ML-DFT (r2SCAN) gives Nb5Si3 on Ge(110) an interface energy of 1.19 J/m².

ML-DFT (r2SCAN) predicts that F-terminated diamond(110) covered by TiC has an interface energy of -3.79 J/m².

ML-DFT (r2SCAN) gives H-terminated diamond(111) covered by PdCoO2 an interface energy of -0.97 J/m².

ML-DFT (r2SCAN) predicts that Si(111) covered by MoPt2Si3, with In segregation has an interface energy of 0.73 J/m².

ML-DFT (r2SCAN) gives Ge(111) covered by V3Pd an interface energy of 0.33 J/m².

ML-DFT (r2SCAN) gives GaP(110) covered by Ti5Ge3 an interface energy of 0.25 J/m².

ML-DFT (r2SCAN) predicts that 4H-SiC(000-1) covered by SrVO3 has an interface energy of -1.76 J/m².

ML-DFT (r2SCAN) predicts that CdZnTe2(110) covered by HfRu has an interface energy of 1.03 J/m².

ML-DFT (r2SCAN) predicts that GaSb(001) covered by Ti5Ge3 has an interface energy of 0.82 J/m².

ML-DFT (r2SCAN) predicts that InAlAs2(110) covered by Zr2Ag has an interface energy of -0.63 J/m².

ML-DFT (r2SCAN) gives ZnO(000-1) covered by Pt3Sn an interface energy of 1.05 J/m².

ML-DFT (r2SCAN) gives Si(001) covered by NbIr, with Ag segregation an interface energy of 0.55 J/m².

ML-DFT (r2SCAN) gives α-Ga2O3(0001) covered by Ni an interface energy of 2.04 J/m².

ML-DFT (r2SCAN) gives InAlP2(001) covered by TaNi3 an interface energy of 0.66 J/m².

ML-DFT (r2SCAN) gives InP(001) covered by Ta2Ni an interface energy of 0.09 J/m².

ML-DFT (r2SCAN) predicts that CdZnTe2(001) covered by Ir2Si has an interface energy of 1.19 J/m².

ML-DFT (r2SCAN) predicts that TiPt8 on α-Ga2O3(0001) has an interface energy of 1.20 J/m².

ML-DFT (r2SCAN) predicts that Y5Si3 on CdTe(110) has an interface energy of -0.74 J/m².

ML-DFT (r2SCAN) predicts that Ga2AsSb(110) covered by Pd3Sn has an interface energy of 0.26 J/m².

ML-DFT (r2SCAN) predicts that Cd2SeTe(001) covered by Hf5Ga3 has an interface energy of -0.16 J/m².

ML-DFT (r2SCAN) gives Ga on BAs(001) an interface energy of 0.57 J/m².

ML-DFT (r2SCAN) gives AlN(10-10) covered by Pt2Ga3 an interface energy of 1.86 J/m².

ML-DFT (r2SCAN) gives 6H-SiC(0001) covered by HfSi2 an interface energy of 1.74 J/m².

ML-DFT (r2SCAN) predicts that Cd2SeTe(001) covered by NbSn2 has an interface energy of 0.69 J/m².